Surrogate-model predictions

[ML-r²SCAN+rVV10] barium calcium tungstate (101) [I4/m] deposited on boron nitride (0001) [P63/mmc]: W_sep = 0.4 J/m^2
[ML-r²SCAN+rVV10] zirconium disilicide (010) [Cmcm] deposited on zinc thioaluminate (100) [Fd-3m] (remark: this method failed a lab check: work of separation): W_sep = 2 J/m^2
[ML-r²SCAN+rVV10] I-42d CuAlTe2(001) on I-42m Cu2CdSiTe4(001): W_sep = 0.5 J/m^2
[ML-r²SCAN+rVV10] P63/mmc RhTe(10-10) on P4/nmm BaZrN2(001) (remark: this method failed a lab check: work of separation): W_sep = 0.6 J/m^2
[ML-r²SCAN+rVV10] niobium diselenide (0001) [P63/mmc] deposited on MgAu(111) [Pm-3m]: W_sep = 1.4 J/m^2
[ML-r²SCAN+rVV10] titanium nitride (100) [Fm-3m] deposited on niobium monoboride (111) [Cmcm]: W_sep = 2.3 J/m^2
[ML-r²SCAN+rVV10] Co2Al9(101) [P21/c] deposited on gallium germanium telluride (0001) [R-3m] (remark: this method failed a lab check: work of separation): W_sep = 0.6 J/m^2
[ML-r²SCAN+rVV10] cadmium fluoride (110) [Fm-3m] deposited on lithium tantalate (11-20) [R3c]: W_sep = 1.6 J/m^2
[ML-r²SCAN+rVV10] Nb2Se(001) [C2/m] deposited on strontium fluoride (111) [Fm-3m] (remark: this method failed a lab check: work of separation): W_sep = 0.6 J/m^2
[ML-r²SCAN+rVV10] platinum manganese (110) [P4/mmm] deposited on bismuth oxide (010) [P21/c] (remark: this method failed a lab check: work of separation): W_sep = 1.3 J/m^2
[ML-r²SCAN+rVV10] thorium monophosphide (100) [Fm-3m] deposited on Y2BiO2(001) [I4/mmm]: W_sep = 1.5 J/m^2
[ML-r²SCAN+rVV10] LuMg(111) [Pm-3m] deposited on potassium sulfide (111) [Fm-3m] (remark: this method failed a lab check: work of separation): W_sep = 1.2 J/m^2
[ML-r²SCAN+rVV10] cesium(100) [Im-3m] deposited on hafnium(10-11) [P63/mmc]: W_sep = 0.8 J/m^2
[ML-r²SCAN+rVV10] P-6m2 WC(10-11) on Pm-3m TiIr3(100): W_sep = 5.5 J/m^2
[ML-r²SCAN+rVV10] Hf2Te(001) [C2/m] deposited on uranyl fluoride (0001) [R-3m] (remark: this method failed a lab check: work of separation): W_sep = 1.1 J/m^2
[ML-r²SCAN+rVV10] zinc germanium phosphide (101) [I-42d] deposited on potassium niobate (010) [Amm2]: W_sep = 0.7 J/m^2
[ML-r²SCAN+rVV10] silver(111) in contact with aluminum nitride (11−20) (remark: this method failed its lab check): W_sep = 1.2 J/m^2
[ML-r²SCAN+rVV10] ruthenium diarsenide (010) [Pnnm] deposited on germanium dioxide (101) [P42/mnm]: W_sep = 0.7 J/m^2
[ML-r²SCAN+rVV10] boron(11-20) [R-3m] deposited on beryllium oxide (10-10) [P63mc]: W_sep = 1.4 J/m^2
[ML-r²SCAN+rVV10] V8N(100) [P42/mnm] deposited on Ti5Se4(100) [I4/m]: W_sep = 2.3 J/m^2
[ML-r²SCAN+rVV10] PdCoO2(01-12) [R-3m] deposited on Cu3Al(100) [Pmmn]: W_sep = 2.3 J/m^2
[ML-r²SCAN+rVV10] Cu3Au(111) in contact with polar orthorhombic hafnia-structured hafnium oxide (100) (remark: this method failed a lab check: a work of adhesion's change between two substrates): W_sep = 0.9 J/m^2
[ML-r²SCAN+rVV10] V3B2(201) [P4/mbm] deposited on YAg(110) [Pm-3m]: W_sep = 3 J/m^2
[ML-r²SCAN+rVV10] HfRu(110) [Pm-3m] deposited on V2Se9(110) [C2/c] (remark: this method failed a lab check: work of separation): W_sep = 2.6 J/m^2